Values estimated by a neural network for known or invented materials.

Compound; Symmetry; Case; Theory; Remark; Result
CsK2B2H5O7; Cmcm; -; ML-r²SCAN; -; modulus of elasticity in shear 13 GPa
Sn(100)–M′-fergusonite-type YTaO4(010) interface; -; -; ML-r²SCAN+rVV10 with HSE06 band edges; -; barrier height Φ_Bn 1.2 eV
film of AuSn(10-11) on SrHfO3(010); -; -; ML-r²SCAN+rVV10 with HSE06 band edges; this method failed a lab check; barrier height Φ_Bn 2.4 eV
Nb; P63/mmc; dilute O solute on Nb's site; ML-r²SCAN+rVV10; -; impurity solution energy relative to its pure element 0.1 eV